H2Se4O9 (P1) | ML-r²SCAN, with HSE06's ε∞ | εs: 8.0
Ni₈B₂As (C2/m, No. 12) | ML-r²SCAN+rVV10 | G: 65 GPa
BaSm₄Si₃Te₈SO₄ (R3, No. 146) | ML-HSE06 hybrid DFT (remark: 4f levels left out) | predicted electronic band gap: 2.03 eV
monolayer PtSe2 on IrTe2 | ML-r²SCAN+rVV10 with HSE06 band edges (remark: this method failed a lab check) | n-type barrier height: 0.81 eV
hafnium oxide (HfO₂) (P2₁/c, No. 14), O vacancy | ML-r²SCAN+rVV10 with HSE06 band edges (remark: further charges may be stable) | acceptor ionization energy (-1/0): 5.39 eV
amorphous Si67La33 oxynitride with 66% N | ML-r2SCAN meta-GGA (remark: a learned potential made the glass) | static relative permittivity εr: 15.0
niobium germanide (NbGe) (P2₁3, No. 198), (110) surface plane | ML-r2SCAN meta-GGA | electron work function: 4.67 eV
gold fluoride (AuF) (I4₁/amd, No. 141), As replacing F | ML-DD-RSH-CAM (remark: further charges may be stable) | acceptor ionization energy (-1/0): 1.83 eV
Ni₂Zn₃ intermetallic (P4₁32, No. 213) | ML-r2SCAN meta-GGA | direction-averaged coefficient of linear thermal expansion (CLTE) at 300 K: 14.6 ×10⁻⁶ K⁻¹
BiNb on amorphous ZrO2 | ML-r2SCAN meta-GGA (remark: a learned potential made the glass; this method failed a lab check) | eWF: 4.35 eV
SrYCu₁₀ intermetallic (Pmmm, No. 47), (112) surface plane | ML-r2SCAN meta-GGA | electron work function: 3.59 eV
non-crystalline Si₀.₃₅Se₀.₅₁S₀.₁₄ | ML-r²SCAN with HSE06's shift (remark: a learned potential made the glass; this method failed a lab check) | predicted optical band gap Eg from the Tauc plot: 2.66 eV
Al₇Fe₈Cu₄W intermetallic (P3m1, No. 156) | ML-r2SCAN meta-GGA | G: 66 GPa
Ru in the Al matrix (T = 700 K) | ML-r2SCAN meta-GGA | grain-boundary segregation free energy ΔG_seg: -0.48 eV
crystalline AlCu on amorphous Al2O3 with 7 O/nm² between them | ML-r2SCAN meta-GGA (remark: a learned potential made the glass) | unrelaxed W_sep: 3.41 J/m^2
Sn(NH₂)₂F₂ (C2/m, No. 12) | ML-r2SCAN meta-GGA | electron effective mass: 0.48 m0
magnesium cadmium telluride (Mg₂CdTe₃) (Cc, No. 9), neutral Te vacancy, Te-rich | ML-r2SCAN meta-GGA | formation energy: 3.20 eV
SbAsO4 (P21/m), N on Sb's site | ML-r²SCAN+rVV10 with HSE06 band edges (remark: further charges may be stable) | acceptor ionization energy (-1/0): 2.18 eV
strontium iron indium oxide (Sr₂FeInO₅) (Cmc2₁, No. 36), at 300 K | ML-r²SCAN+U | lattice thermal conductivity κ_pure of isotopically pure material: 3.8 W m⁻¹ K⁻¹
CaAu5 on GaAs(110) | ML-r²SCAN with HSE06 band edges (remark: this method failed a lab check) | n-type barrier height: 0.70 eV
Rb8Tl2Hg4Te4Se (Pnma) | ML-r2SCAN meta-GGA | εs: 10.7
NaTaO(PO4) (P21) | ML-r²SCAN+U | mh*: 4.0 m0
barium yttrium tungsten telluride (BaY₂WTe₆) (P1̄, No. 2) | ML-r2SCAN meta-GGA | G: 14.2 GPa
non-crystalline Al₀.₅₈Hf₀.₃₄La₀.₀₈O₁.₆₇ | ML-r²SCAN+rVV10 (remark: a learned potential made the glass) | formation energy relative to the pure elements: -3.46 eV/atom
gallium aluminum nitride (Ga₃Al₂N₅) (P3m1, No. 156), N vacancy | ML-HSE06 hybrid DFT (remark: further charges may be stable) | acceptor ionization energy (-1/0): 3.43 eV
lanthanum ruthenium silicide (LaRuSi) (Pnma, No. 62), (101) surface plane | ML-RPBE | RPBE ΔE_ads(*O): -1.48 eV
NbSbO₅ (C2/c, No. 15), (112̄) surface plane | ML-r²SCAN+rVV10 | surface energy γ: 1.16 J/m^2
scandium rhodium gold sulfide (Sc₄Rh₂AuS) (R3̄m, No. 166) | ML-r2SCAN meta-GGA | enthalpy of formation: -1.14 eV/atom
CaFeCo (Imma) | ML-r2SCAN meta-GGA | enthalpy of formation: 0.18 eV/atom
platinum sulfide (PtS) (P4₂/m, No. 84), Sb replacing S | ML-r²SCAN with HSE06 band edges (remark: further charges may be stable) | E(0/+1) - E_VBM: 0.47 eV
rubidium protactinium fluoride (Rb₂PaF₇) (C2/c, No. 15), (201̄) surface plane, from the bulk band edges | ML-HSE06 hybrid DFT | ionization potential (IP): 9.88 eV
lead titanium oxide (Pb₃TiO₅) (P2₁/m, No. 11), (101) surface plane | ML-r2SCAN meta-GGA | ionization potential (IP): 5.15 eV